A fitted model's guesses (not simulated directly)

Rh₄Sr₂As₃Ge (P4̄m2) by ML-r2SCAN meta-GGA → plasma energy ħω_p 3.73 eV
(110) Nb₃K₂O₅I₇ surface (C2/c), from the bulk band edges by ML-HSE06 hybrid DFT → ionization potential (IP) 6.20 eV
(112̄0) Al₂CoFe₄ surface (R3̄m) by ML-r2SCAN meta-GGA → energy of hydrogen adsorption with the regularized-restored SCAN (r²SCAN) functional -0.75 eV
TaFe₂SSe in bilayer form by ML-r2SCAN+rVV10 (remark: this method failed a lab check) → work of separation W_sep 0.365 J/m^2
Zn₄C₁₀O₂₃F₂ (P2₁2₁2) by ML-r2SCAN meta-GGA → predicted band-gap energy 4.54 eV
orthorhombic perovskite NaMgF₃(001)/tetragonal Pb₂ZrTiO₆(110) [perovskite (100)] interface, lattice match 2 by ML-r2SCAN+rVV10 with HSE06 band edges → hole barrier from the film into the substrate -4.01 eV
HgTe₂O₅ (Pmn2₁) by ML-r2SCAN meta-GGA → heat of formation -0.90 eV atom⁻¹
Ru(0001) bonded to bixbyite-structured Y₂O₃(110) by ML-r2SCAN+rVV10 with HSE06 band edges → Schottky barrier height for electrons 2.41 eV
amorphous Ge10Sb14Te34In42 by ML-r2SCAN with HSE06's shift (remark: a learned potential made the glass; this method failed a lab check) → predicted Tauc gap energy ET 0.30 eV
In₀.₆₈₇₅Al₀.₃₁₂₅P/CdS₀.₇₅Se₀.₂₅ heterojunction, strained to InP (001) by ML-HSE06 with spin–orbit coupling (remark: this method failed a lab check) → hole barrier from the first layer into the second layer 0.65 eV
MgNaN (P4/nmm) by ML-r2SCAN meta-GGA → directionally averaged lattice thermal conductivity κl at 300 K for a monoisotopic composition (Peierls–Boltzmann equation, r2SCAN) 7.1 W/m·K
MgCu₂Si₂O₇ (P4̄2₁m), temperature: 300 K by ML-r2SCAN meta-GGA → isotopically pure κph 2.22 W/m·K
film of zircon-type ThSiO₄(110) on tetragonal CuGaS₂(110) by ML-r2SCAN+rVV10 (remark: this method failed a lab check) → W_sep 0.76 J/m^2
film of cubic NiAl(110) on cubic AlAs(110) by ML-r2SCAN+rVV10 (remark: this method failed a lab check) → W_sep 1.47 J/m^2
LuMg2Cr3TeS10 (I-4m2), N on S's site by ML-HSE06 hybrid DFT (remark: further charges may be stable) → acceptor ionization energy (0/-) 0.33 eV
CuScTeS (Cc), at 300 K by ML-r2SCAN meta-GGA → isotopically pure κph 2.80 W/m·K
(112) Rb₂CsBO₃ surface (Pmmn), from the bulk band edges by ML-HSE06 hybrid DFT → ionization potential (IP) 3.13 eV
Ta₂BaO₆ (Pbam), barium diffusing interstitially, ion charge: 2, path: the easiest by ML-r2SCAN on a learned potential's paths → migration barrier Em 3.31 eV
RuB2S4 (P3) by ML-r2SCAN+rVV10 → predicted band-gap energy 1.44 eV
NbB₂ in contact with AlN(0001̄) by ML-r2SCAN meta-GGA → γ_int 1.79 J/m^2
melt-quenched amorphous ZrHfAlOxNy (Zr:Hf:Al = 72:21:7, O:N = 50:50) by ML-r2SCAN+rVV10 (remark: a learned potential made the glass) → modulus of elasticity 153 GPa
GeSbS (P1̄), sulfur-on-germanium antisite defect (S(Ge)) by ML-DD-RSH-CAM (remark: further charges may be stable) → E(+/0) - E_VBM 0.29 eV
NiAl(110) bonded to molybdite-structured MoO₃(100) by ML-r2SCAN+rVV10 with HSE06 band edges → Schottky barrier height for electrons 0.31 eV
melt-quenched amorphous W₀.₈₂Ta₀.₁₈O₂.₉₁ by ML-r2SCAN+rVV10 (remark: a learned potential made the glass) → energy of formation ΔEf -2.33 eV atom⁻¹